Compound & Space group & System & Method & Remark & Result \\
\hline
interface of Al$_{x}$Ga$_{1-x}$N (x = 0.0625) with In$_{0.1875}$Al$_{0.375}$Ga$_{0.4375}$N, (0001) orientation, at the in-plane lattice constant of GaN & - & - & ML-HSE06+SOC & this method failed a lab check & barrier height for holes going from Al$_{0.0625}$Ga$_{0.9375}$N to In$_{0.1875}$Al$_{0.375}$Ga$_{0.4375}$N -0.01 eV \\
BaSrZr$_{2}$O$_{6}$ & I$\bar{4}$2m & barium vacancy diffusion, ion charge: 1, path: the easiest & ML-r²SCAN on a learned potential's paths & - & E$_{mig}$ 3.71 eV \\
amorphous Si66Sr17Fe13Ta4 oxide & - & - & ML-r²SCAN+rVV10 & a learned potential made the glass & elastic modulus 64 GPa \\
FeGe/GaN(10$\bar{1}$0) & - & - & ML-r²SCAN with HSE06 band edges & this method failed a lab check & E$_{c}$ − E$_{F}$ at the interface 0.89 eV \\